Surrogate-model predictions

α-V<sub>3</sub>S(110) covered by orthorhombic Zr<sub>3</sub>AlN(010) by ML-r²SCAN+rVV10 -> W<sub>sep</sub> 3.43 J/m2
rhombohedral Sb(0001) covered by tetragonal Ni<sub>3</sub>P(110) by ML-r²SCAN+rVV10 -> W<sub>sep</sub> 1.18 J/m2
Fm-3m ZrC(100) on Pcca BiGaO3(100) by ML-r²SCAN+rVV10 (remark: this method failed a lab check: work of separation) -> W<sub>sep</sub> 1.5 J/m2
cubic CoSi<sub>2</sub>(110) covered by cubic ZrB<sub>12</sub>(110) by ML-r²SCAN+rVV10 -> W<sub>sep</sub> 3.97 J/m2
trigonal Se(10-10) covered by cubic BaZrO<sub>3</sub>(100) by ML-r²SCAN+rVV10 -> W<sub>sep</sub> 0.52 J/m2
Li(110)–β-YF3-type YF<sub>3</sub>(001) interface by ML-r²SCAN+rVV10 (remark: this method failed a lab check: a work of adhesion's change between two substrates) -> W<sub>sep</sub> 1.18 J/m2
Pm-3m SrZrO3(100) on Pbcn Rh2S3(100) by ML-r²SCAN+rVV10 -> W<sub>sep</sub> 1.64 J/m2
α-BaCu<sub>2</sub>S<sub>2</sub>(101) covered by MAX-phase Ti<sub>2</sub>AlN(0001) by ML-r²SCAN+rVV10 (remark: this method failed a lab check: work of separation) -> W<sub>sep</sub> 3.02 J/m2
perovskite CaSnO<sub>3</sub>(100) covered by cubic Pd<sub>3</sub>Sn(110) by ML-r²SCAN+rVV10 (remark: this method failed a lab check: work of separation) -> W<sub>sep</sub> 1.72 J/m2
hexagonal AlN(10-10) covered by tetragonal ZrS(001) by ML-r²SCAN+rVV10 (remark: this method failed a lab check: work of separation) -> W<sub>sep</sub> 0.75 J/m2
cubic Na<sub>2</sub>S(110) covered by trigonal Ag<sub>2</sub>F(01-11) by ML-r²SCAN+rVV10 (remark: this method failed a lab check: work of separation) -> W<sub>sep</sub> 1.23 J/m2
Cr(110) on Sn-ended SrSnO3(010) (orthorhombic perovskite structure) by ML-r²SCAN+rVV10 (remark: this method failed a lab check: a work of adhesion's change between two substrates) -> W<sub>sep</sub> 3.1 J/m2
rock-salt HoS(100) covered by monoclinic Pt<sub>3</sub>Si(10-1) by ML-r²SCAN+rVV10 -> W<sub>sep</sub> 2.25 J/m2
Pm-3m TiTc(110) on I4/mmm Nd2O2Te(103) by ML-r²SCAN+rVV10 (remark: this method failed a lab check: work of separation) -> W<sub>sep</sub> 1.89 J/m2
Pm-3m SrZrO3(110) on F-43m CdSe(110) by ML-r²SCAN+rVV10 -> W<sub>sep</sub> 1.15 J/m2
hexagonal MoTe<sub>2</sub>(0001) covered by rhombohedral Ba<sub>2</sub>BiSbO<sub>6</sub>(10-11) by ML-r²SCAN+rVV10 -> W<sub>sep</sub> 0.29 J/m2
Pca21 Bi2MoO6(100) on Pbca PdS2(001) by ML-r²SCAN+rVV10 -> W<sub>sep</sub> 0.45 J/m2
monoclinic Lu<sub>2</sub>WO<sub>6</sub>(001) covered by cubic TiCoSb(110) by ML-r²SCAN+rVV10 -> W<sub>sep</sub> 1.8 J/m2
cubic RbCl(100) covered by fluorite-type NiSi<sub>2</sub>(111) by ML-r²SCAN+rVV10 (remark: this method failed a lab check: work of separation) -> W<sub>sep</sub> 0.31 J/m2
tetragonal TaAs(103) covered by bcc Ta(110) by ML-r²SCAN+rVV10 -> W<sub>sep</sub> 3.85 J/m2
CaCu5-type ThIr<sub>5</sub>(10-10) covered by tetragonal Zr<sub>3</sub>Ge(100) by ML-r²SCAN+rVV10 -> W<sub>sep</sub> 4.99 J/m2
Cmcm YSi(010) on Fm-3m CaS(100) by ML-r²SCAN+rVV10 (remark: this method failed a lab check: work of separation) -> W<sub>sep</sub> 0.64 J/m2
monoclinic CoGe(100) covered by C15 NdMg<sub>2</sub>(110) by ML-r²SCAN+rVV10 -> W<sub>sep</sub> 2.91 J/m2
cubic ZrRh<sub>3</sub>(100) covered by hexagonal Ti<sub>2</sub>AlC(0001) by ML-r²SCAN+rVV10 -> W<sub>sep</sub> 5.7 J/m2
trigonal HfSe<sub>2</sub>(0001) covered by Td-TaIrTe<sub>4</sub>(001) by ML-r²SCAN+rVV10 (remark: this method failed a lab check: work of separation) -> W<sub>sep</sub> 0.28 J/m2
P63/mmc AgAlO2(10-10) on I4/mmm Ba2ZrO4(001) by ML-r²SCAN+rVV10 -> W<sub>sep</sub> 0.61 J/m2
rhombohedral Sr<sub>2</sub>NI(11-20) covered by hexagonal Ta<sub>2</sub>GaC(0001) by ML-r²SCAN+rVV10 (remark: this method failed a lab check: work of separation) -> W<sub>sep</sub> 1.21 J/m2
CuPd(110) on Al2SiO5(001) (andalusite structure) by ML-r²SCAN+rVV10 (remark: this method failed a lab check: a work of adhesion's change between two substrates) -> W<sub>sep</sub> 0.91 J/m2
trigonal SrZn<sub>2</sub>As<sub>2</sub>(10-11) covered by fcc Ag(111) by ML-r²SCAN+rVV10 (remark: this method failed a lab check: work of separation) -> W<sub>sep</sub> 1.02 J/m2
cubic YPt<sub>3</sub>(100) covered by fcc Pb(100) by ML-r²SCAN+rVV10 -> W<sub>sep</sub> 2.77 J/m2
Fm-3m Au(110) on Cmcm CaPtO3(110) by ML-r²SCAN+rVV10 (remark: this method failed a lab check: work of separation) -> W<sub>sep</sub> 1.89 J/m2
Fm-3m Al(111) on I4/mmm NbGa3(112) by ML-r²SCAN+rVV10 -> W<sub>sep</sub> 2.4 J/m2